GaSb in F-43m, (110) surface, from the bulk band edges by ML-r²SCAN -> valence band maximum below the vacuum level 4.65 eV
orthorhombic Ca3SbP in Pnma, (010) surface plane, from the bulk band edges by ML-HSE -> valence band maximum below the vacuum level 3.52 eV